Estimates, from a fitted model

# ML-estimated melting temperature T_m [K]; ML-estimated shear modulus [GPa]
VC0.783O0.087 is 2598 161
MoK2O3 is 1241 23.0
Cu2MgGeTe4 is 979 19.1
Ni0.744Cu0.186S is 1214 35.9
orthorhombic BrCl (space group Cmc2_1) is 215 4.49
Ho2FeWO6 is 1939 65
Cr8Tb4Sb17 is 1307 38.7
In3ZnNa9Cl20 is 748 8.8
TlGaGeSe4 is 913 13.8
Li3Tm is 595 7.0
KNaMoH4O6 is 659 12.7
NiRe2P is 1857 117
Br3Sc is 1009 10.0
SbN is 1033 43.1
Ga2TlCl9 is 390 4.93
LiTbO2 is 2077 54
SnHgCu2O4 is 1214 28.4
Pd2TiCsCl6 is 741 8.7
CdHg2I4 is 543 6.8
ZnBr1.4Cl0.6 is 577 7.6
Re2Rb3Cl11 is 771 7.3
BaDySIO5 is 1450 22.9
Bi2Nb3 is 1594 38.3
V2Sc is 1597 26.5